Predictions of a model fitted to DFT for materials that may not exist (not first-principles results)

Calculations on Sr2Zn2Si3Ni15Ag8(2 0 -1) surface (#2) with ML-r2SCAN meta-GGA yield a surface formation energy of 1.22 J/m2.

With ML-r2SCAN+rVV10 with HSE06 band edges, we obtain for monolayer BiOBr on Sn(100) (remark: this method failed a lab check) an n-type Schottky barrier of -0.33 eV.

Calculations on the phosphorus–tellurium anti-site defect pair in Ge2P2Te6 (#7) (charge: 0) with ML-r2SCAN meta-GGA yield an energy required to interchange two atoms on nearby lattice sites of 1.00 eV.

With ML-r2SCAN+rVV10, we obtain for CuPd(110) in contact with Nb2C(01−12) (remark: this method failed a lab check) a separation work of 3.66 J/m2.

Calculations on CdAl4Sb3PSe (#160) with ML-DD-r2SCANH with spin-orbit coupling yield a predicted electronic band gap of 1.44 eV.

Calculations on Zr3CuGa3 (#12) with ML-r2SCAN meta-GGA yield a bulk modulus B0 of 126 GPa.

With ML-r2SCAN meta-GGA, we obtain for Sr2AlRhO6 (#194) a formation energy from the elements of -2.40 eV/atom.

With ML-r2SCAN meta-GGA, we obtain for Ag at infinite dilution in body-centered cubic Ta an enthalpy of dissolution of the solute from its elemental form of 1.00 eV.

With ML-r2SCAN meta-GGA, we obtain for Li2NaCo(CN)6(0 1 0) surface (#14) (from the bulk band edges) an ionization energy of 8.43 eV.

With ML-r2SCAN+D3, we obtain for non-crystalline Se70Si19S11 (remark: a learned potential made the glass) a formation energy E_f of -0.21 eV/atom.

With ML-r2SCAN meta-GGA, we obtain for Zr4GaC2 (#63) a predicted electronic band gap of 0.00 eV.

With ML-r2SCAN with HSE06 band edges, we obtain for Ac on Ba's site in BaAc2ZnS5 (I4/mcm) (remark: further charges may be stable) a (+/0) defect level above the top of the valence band of 2.61 eV.